1. (0001) Ni2Pd3WO11 surface [#148]: ML-r²SCAN+U ionization energy 7.58 eV
2. Sc2GeB2O8 [Pbcn], (100) surface: ML-r2SCAN ionization energy 7.50 eV
3. (-121) Mg3SiPN5 surface [#1]: ML-r2SCAN ionization energy 4.54 eV
4. Cd3Ga16HgAs16S4 [P3], (11-20) surface: ML-r2SCAN ionization energy 5.37 eV
5. (001) Ti2Sc2O7 surface [#74]: ML-r2SCAN ionization energy 6.91 eV
6. (001) Sr4OSe3 surface [#31]: ML-r2SCAN ionization energy 4.19 eV
7. (011) Mg2CdV2O8 surface [#14]: ML-r2SCAN ionization energy 7.48 eV
8. (010) LiBTeO5 surface [#2]: ML-r2SCAN ionization energy 7.56 eV
9. (010) La4Sn2TaSbO13 surface [#31]: ML-r2SCAN ionization energy 5.30 eV
10. (001) RbBa2US5 surface [#71]: ML-r²SCAN+rVV10 ionization energy 3.63 eV
11. (10-10) NaAlSiO4 surface [#159]: ML-r²SCAN+rVV10 ionization energy 5.81 eV
12. (001) MoBi2O6 surface [#5]: ML-r2SCAN ionization energy 6.83 eV